Approximate values: calculated results with some random noise added.

The approximate PBE0 functional places the (0/-) acceptor level above the valence band for lithium substituting for aluminum paired with magnesium substituting for aluminum in AlN at 0.98 eV.
The approximate HSE06 number for the pairing energy (neutral defects, positive means attraction) of hydrogen at an interstitial site paired with hydrogen at an interstitial site in tungstenite (WS2) (P63/mmc, No. 194) is about 2.9 eV.
For interstitial vanadium diffusion in bixbyite Y2O3 (Ia-3, No. 206, q = +2, unpaired electrons: 3), the approximate r²SCAN migration barrier for 3D diffusion is about 1.94 eV.
Going by approximate HSE06 + spin-orbit coupling, the conduction band offset of MgS0.875Se0.125 with respect to MgS for the MgS/MgS0.875Se0.125 interface (substrate: Zn0.1875Mg0.8125S(001)) should be about -0.10 eV.
In the case of a TiRu(100)/La2SiO5(010) stack (remark: this method failed a lab check: a barrier's change between two metals on one substrate), the Schottky barrier Φ_n from approximate r²SCAN+rVV10 with HSE06 band edges is 0.9 eV.
Approximate HSE06 pairing energy (neutral defects, positive means attraction) for indium substituting for gallium paired with tin substituting for gallium in GaN: 0.34 eV.
